LiPd(10-10)/Si(110) interface, fit 3
functional: ML-r2SCAN+rVV10
remark: this method failed a lab check
work of separation: 3.3 J/m²

Cr$_{2}$AlC(0001)/Sr$_{2}$Nb$_{2}$O$_{7}$(010) interface
functional: ML-r2SCAN+rVV10
remark: this method failed a lab check
work of separation: 1.7 J/m²

Y$_{4}$C$_{5}$(010)/Cu$_{2}$SnS$_{3}$(010) interface
functional: ML-r2SCAN+rVV10
remark: this method failed a lab check
work of separation: 2.6 J/m²

MgO(100)/Sb$_{2}$Te(0001) interface
functional: ML-r2SCAN+rVV10
remark: this method failed a lab check
work of separation: 0.4 J/m²

TaC(100)/ThN(111) interface, fit 2
functional: ML-r2SCAN+rVV10
remark: this method failed a lab check
work of separation: 2.9 J/m²

LaBi(100)/BeO(11-20) interface
functional: ML-r2SCAN+rVV10
remark: this method failed a lab check
work of separation: 0.5 J/m²

BaO(100)/RbH(100) interface
functional: ML-r2SCAN+rVV10
remark: this method failed a lab check
work of separation: 0.3 J/m²

Cu$_{2}$O(110)/BeSiN$_{2}$(100) interface
functional: ML-r2SCAN+rVV10
remark: this method failed a lab check
work of separation: 2.3 J/m²

TiS$_{3}$(001)/GeS(001) interface
functional: ML-r2SCAN+rVV10
remark: this method failed a lab check
work of separation: 0.3 J/m²

I4/mcm Zr2Si(001) on P2/c ScTaO4(110)
functional: ML-r2SCAN+rVV10
remark: this method failed a lab check
work of separation: 2.2 J/m²

R-3m RbTbSe2(0001) on Pnma SrSnO3(010)
functional: ML-r2SCAN+rVV10
remark: this method failed a lab check
work of separation: 0.6 J/m²

P4/nmm ZrSiS(001) on P21/m PbTi3O7(100)
functional: ML-r2SCAN+rVV10
remark: this method failed a lab check
work of separation: 0.3 J/m²

I4/mcm Fe2B(101) on Cmcm TiSi2(010)
functional: ML-r2SCAN+rVV10
remark: this method failed a lab check
work of separation: 3.9 J/m²

HfSiO$_{4}$(110)/Si(110) interface
functional: ML-r2SCAN+rVV10
remark: this method failed a lab check
work of separation: 1.1 J/m²

Fm-3m ScSe(100) on I4/mmm PbF4(001)
functional: ML-r2SCAN+rVV10
remark: this method failed a lab check
work of separation: 4.9 J/m²

Ag$_{3}$Sn(100)/orthorhombic BaTiO$_{3}$(100) interface
functional: ML-r2SCAN+rVV10
remark: this method failed a lab check
work of separation: 0.8 J/m²